Crystal	Symmetry	Case	Functional	Remark	Result
glassy GeMgTiO<sub>x</sub>N<sub>y</sub> (Ge:Mg:Ti = 90:5:5, O:N = 67:33)	-	-	an ML model of a learned potential	-	density 3.82 g/cm³
amorphous Ga57Sn43 oxide	-	-	ML-r²SCAN+rVV10	a learned potential made the glass	Young's modulus 130 GPa
amorphous La53Al47 oxynitride with 45% N	-	-	ML-r2SCAN meta-GGA	a learned potential made the glass	static dielectric constant 21.2
amorphous Ba61Sn17Pb14Ge8 oxide	-	-	ML-r²SCAN+rVV10	a learned potential made the glass	density 6.03 g/cm³
Sn<sub>3</sub>AsH<sub>4</sub>O<sub>4</sub>F<sub>3</sub>	Pbcn	-	ML-r2SCAN meta-GGA	-	electronic permittivity by r2SCAN 3.40
BaPdTa2O8	P-3	-	ML-r2SCAN meta-GGA	without LO-TO splitting	top optical phonon 874 cm⁻¹
IrNdSi	P2<sub>1</sub>3	(100) face	ML-r2SCAN meta-GGA	-	work function 3.52 eV
orthorhombic PbZrO<sub>3</sub>(011)/tetragonal BaZrN<sub>2</sub>(001) interface	-	-	ML-r²SCAN+rVV10	this method failed a lab check	work of separation 1.57 J/m²
Y3Hf6TiZn6Sb8	P1	-	ML-r2SCAN meta-GGA	-	plasma frequency 2.27 eV
ZnSrSe<sub>2</sub>	Pnma	vacancy-mediated Zn self-diffusion, ion charge: 2, path: the easiest	ML-r²SCAN on a learned potential's paths	-	migration barrier 0.89 eV
Cs<sub>4</sub>K<sub>4</sub>BPd<sub>3</sub>C<sub>8</sub>	P-1	(001) face, from the bulk band edges	ML-r2SCAN meta-GGA	-	ionization potential 1.78 eV
Y	P63/mmc	(0001) surface	an ML model of the study of adsorption in HSE06+D4 (starting from r²SCAN's structures)	-	adsorption energy of S by HSE06+D4 -3.88 eV
amorphous Fe52Ca25Y18Nb5	-	-	ML-r2SCAN meta-GGA	a learned potential made the glass	density 4.35 g/cm³
glassy Hf<sub>0.74</sub>P<sub>0.26</sub>O<sub>2.13</sub>	-	-	ML-r2SCAN meta-GGA	a learned potential made the glass	static dielectric constant 13.0
KLi2Cd4Ga3Pd2Se12	P312	(11-22) surface, from the bulk band edges	ML-r²SCAN+rVV10	-	ionization potential 5.42 eV
Au8Zn	Immm	-	ML-r2SCAN meta-GGA	-	energy of formation -0.05 eV per atom